## orthorhombic Ge₇O₂₀Ti₃ (space group Cmmm)
ML-r2SCANh results
remark: without LO-TO splitting
maximum zone-center phonon frequency (no LO-TO splitting): 867 cm⁻¹

## monoclinic N₃NaO₃Pa₂Th (space group C2/m)
ML-DFT-HSE06 results
estimated band gap: 2.96 eV

## amorphous Ge38Sb30Te32
ML-r2SCAN+rVV10 results
remark: a learned potential made the glass
mass density: 5.71 g/cm3

## monoclinic AsIn₃S₂ (space group Pm), temperature: 300
ML-r2SCAN+rVV10 results
Tr(κ_L)/3 of the isotopically pure material at 300 K (BTE, r2SCAN functional): 4.0 W/mK